Machine-learning estimates, not calculations

a film of hcp Lu(10-10) on cubic DyH<sub>2</sub>(110) was studied in estimated r2SCAN+rVV10, where its interfacial work of separation equals 1.75 J m⁻².